All results below come from a machine-learned surrogate that estimates what the named method would give; none is a calculation or measurement. Some random noise has been added.

ML-r2SCAN relaxed adhesion energy (work per area to split the interface, minimized over which surface keeps the impurity) for the interface between CuPd(110) and spinel-type ZnGa2O4(001) containing F at an areal density of 8.7 nm^-2 (remark: not checked against measurements): 1.1 J/m².
With ML-HSE06, the binding energy (energy released when two neutral defects form a neutral pair) for substitutional Be on the Si site directly beside an interstitial Au atom in Si2N2O (Cmc21) is 2.79 eV.
We consider Se at a site normally held by Si at the interface that SiGe(001) forms with Nb5Si3 (remark: an idealized interface), for which the ML-r2SCAN dopant segregation energy (positive if the dopant prefers the semiconductor interior to every interface site) is -2.5 eV.
The ML-r2SCAN result for the segregation energy (final minus initial energy as the dopant leaves the semiconductor interior for the best interface site) of the Zr_i defect sitting between the YGa6 film and the Si(001) surface (remark: an idealized interface) is -1.4 eV.
When Cu(001) bonded to rutile-type RuO2(100) with B impurities at 6.0e14 cm⁻² in between (remark: not checked against measurements) is treated with ML-r2SCAN, the interfacial work of separation (both surfaces relaxed, impurity retained by the one that binds it more strongly) is about 1.1 J/m2.
Entry for one B atom in an interstitial position held at a dopant-vacancy complex of composition Te2V in silicon: ML-HSE06 interstitial detachment energy (cost of moving the added interstitial far from the cluster, all species neutral) = 3.93 eV.
Here the bulk-to-interface segregation energy for a single Mn interstitial placed at the Y5Ge3-on-Si(001) interface (remark: an idealized interface) is given by ML-r2SCAN as -1.9 eV.
In this work, the complex binding energy (sum of the two neutral formation energies minus that of the neutral pair) for Mn at a site normally held by Si and the Co_Si substitutional defect side by side in SiGe (F-43m) at the ML-HSE06 level is 0.7 eV.
Entry for ZrO2(111) (baddeleyite structure) covered first with C at a coverage of 2/3 ML and then with Ir(111) (remark: not checked against measurements): ML-r2SCAN relaxed work of separation = 0.57 J/m2.
With ML-r2SCAN+rVV10, the relaxed adhesion energy (work per area to split the interface, minimized over which surface keeps the impurity) for Sb(0001) on CoSi2(110) (fluorite structure) with Mg at a dose of 4.2e14 cm^-2 where the two meet (remark: this method has passed no lab check, and failed one on pairs that react) is 1.2 J/m².
Applied to vanadium at an interstitial site at the interface of Bi (arsenic type) on Si(111) (remark: an idealized interface), ML-r2SCAN gives the energy of segregation (dopant at the optimal interface site minus dopant in the semiconductor) as -0.9 eV.
